Surrogate-model predictions

1. m-HfO2, interstitial Co beside substitutional In on the Hf sublattice: ML-predicted HSE06 (remark: shallow levels aren't counted) 0/-1 ionization level above the VBM 4.28 eV
2. zinc-blende AlAs, Be on the Al sublattice and Ni at an interstitial site side by side: ML-HSE06 (remark: shallow levels aren't counted) transition level above valence band (+1/0) 0.65 eV